{"compound": "CsPt6Te2", "space_group": "Fmmm", "method": "ML-r2SCAN+rVV10", "bulk modulus [GPa]": 60}
{"compound": "Ag3Al2Pt3ScSr2", "space_group": "C2", "method": "ML-r2SCAN meta-GGA", "bulk modulus [GPa]": 81}
{"compound": "Ba3Ga2Ge3", "space_group": "Pnma", "method": "ML-r2SCAN meta-GGA", "bulk modulus [GPa]": 36.5}
{"compound": "As4Co3Sb2", "space_group": "Imma", "method": "ML-r2SCAN meta-GGA", "bulk modulus [GPa]": 120}
{"compound": "BiFMnSr", "space_group": "P4/nmm", "method": "ML-r2SCAN meta-GGA", "bulk modulus [GPa]": 45.4}
{"compound": "Cu12HfMn2Si6", "space_group": "P-4", "method": "ML-r2SCAN meta-GGA", "bulk modulus [GPa]": 143}
{"compound": "TaNb2Ru3", "space_group": "Pmma", "method": "ML-r2SCAN meta-GGA", "bulk modulus [GPa]": 252}
{"compound": "NiO4Sc2", "space_group": "P21/c", "method": "ML-r2SCAN+U", "bulk modulus [GPa]": 178}